formula & symmetry & method & remark & result \\
\hline
glassy Hf0.5La0.43Zr0.07O1.482N0.202 & - & ML-r2SCAN+rVV10 & a learned potential made the glass & per-atom formation energy -3.49 eV atom⁻¹ \\
TiNbV2O9F & P4/n, no. 85 & ML-r2SCAN+U+rVV10 & - & K_0 53 GPa \\